Estimates, from a fitted model

Columns: ML-estimated Poisson's ratio; ML-estimated bulk modulus B [gigapascals]; ML-estimated melting temperature [kelvin]
Y5Ag3: 0.36 57 1208
Ti2AlC0.41N0.59 [P63/mmc]: 0.19 160 2334
YGaIr: 0.36 130 1740
Ba8Ni3.64NGe41.36: 0.28 63 972
Zr2N2O [Cmc21]: 0.30 200 2546
RbGaO2: 0.30 74 1670